# Output of a DFT surrogate for possibly hypothetical materials (not calculations)

Crystal	Functional	Remark	Work of separation [J/m²]
cubic InSb(110)/orthorhombic MoP2(111) stack, fit 4	ML-r2SCAN+rVV10	this method failed a lab check	1.20
cubic Ba3SnO(100)/cubic ScAl3(100) stack	ML-r2SCAN+rVV10	this method failed a lab check	1.53
monoclinic BiVO4(010)/hexagonal PtSn(10-10) stack, fit 3	ML-r2SCAN+rVV10	this method failed a lab check	0.73
rhombohedral CaPtF6(01-12)/cubic PbSe(100) stack	ML-r2SCAN+rVV10	this method failed a lab check	0.33
rutile CoF2(100)/cubic MgAl2O4(110) stack	ML-r2SCAN+rVV10	this method failed a lab check	1.89
cubic Ba3SnO(100)/α-W(111) stack, fit 4	ML-r2SCAN+rVV10	this method failed a lab check	2.30
Fm-3m Ag(110) on P-6m2 InSe(0001)	ML-r2SCAN+rVV10	this method failed a lab check	0.65
α-MoB(001)/orthorhombic YSi(001) stack	ML-r2SCAN+rVV10	this method failed a lab check	2.63
cubic TmAu(110)/SnSe(010) (Cmcm) stack	ML-r2SCAN+rVV10	this method failed a lab check	1.38
P-3m1 Mg3Sb2(10-11) on Pnma GdGaO3(001)	ML-r2SCAN+rVV10	this method failed a lab check	1.17
orthorhombic Ag3AsS4(010)/GaSe(0001) (P63/mmc) stack	ML-r2SCAN+rVV10	this method failed a lab check	0.25
tetragonal SnO(001)/orthorhombic YBO3(100) stack	ML-r2SCAN+rVV10	this method failed a lab check	0.50
hexagonal Mg(0001)/monoclinic Ga2O3(100) stack, fit 2	ML-r2SCAN+rVV10	this method failed a lab check	0.93
orthorhombic CaTiO3(001)/tetragonal Ba3SiO5(112) stack	ML-r2SCAN+rVV10	this method failed a lab check	0.78
P4/mmm CuAu(110) on Pmc21 ScAlN2(100) [wurtzite (11-20)]	ML-r2SCAN+rVV10	this method failed a lab check	1.87
cubic ZrIr3(110)/cubic antiperovskite K3AuO(110) stack	ML-r2SCAN+rVV10	this method failed a lab check	1.71
tetragonal WSi2(101)/cubic VN(100) stack	ML-r2SCAN+rVV10	this method failed a lab check	1.80
NiAs-type RhTe(10-10)/α-SrTa2O6(100) stack	ML-r2SCAN+rVV10	this method failed a lab check	0.38
hexagonal Mo2GaC(0001)/SiO2(001) (P43212) stack	ML-r2SCAN+rVV10	this method failed a lab check	2.78
cubic Na2S(111)/zinc-blende ZnTe(100) stack	ML-r2SCAN+rVV10	this method failed a lab check	0.61
cubic LaPd3(100)/zircon-type ZrSiO4(110) stack	ML-r2SCAN+rVV10	this method failed a lab check	1.22
pyrite-type PtAs2(100)/hexagonal ZnO(0001)A stack	ML-r2SCAN+rVV10	this method failed a lab check	1.83
orthorhombic ZrGe2(010)/tetragonal CuGaSe2(101) stack	ML-r2SCAN+rVV10	this method failed a lab check	1.52
Fm-3m TbAs(100) on P63/mcm Hf5Ge3(10-10)	ML-r2SCAN+rVV10	this method failed a lab check	2.27
tetragonal MoSi2(001)/cubic NaCl(100) stack	ML-r2SCAN+rVV10	this method failed a lab check	0.32
orthorhombic SnS(100)/cubic Laves phase HfMo2(100) stack	ML-r2SCAN+rVV10	this method failed a lab check	3.06
Fm-3m MgSe(100) on Fm-3m CoSi2(110)	ML-r2SCAN+rVV10	this method failed a lab check	1.02
L21 Co2MnAl(100)/orthorhombic Al4CO4(010) stack	ML-r2SCAN+rVV10	this method failed a lab check	1.62
hexagonal Pd2Si(0001)/λ-LaBO3(100) stack, fit 2	ML-r2SCAN+rVV10	this method failed a lab check	1.16
tetragonal NbP(103)/orthorhombic Cd2GeAs4(100) stack	ML-r2SCAN+rVV10	this method failed a lab check	1.14
Fm-3m BaO(100) on Im-3m W(110)	ML-r2SCAN+rVV10	this method failed a lab check	1.45
cubic Cs2SnCl6(100)/orthorhombic RbO(011) stack	ML-r2SCAN+rVV10	this method failed a lab check	0.19